Estimated by a model fitted to DFT

- Al₂O₃ in R3̄c, diffusion of interstitial Br, corundum, +3 charge state: surrogate HSE06 migration barrier 2.74 eV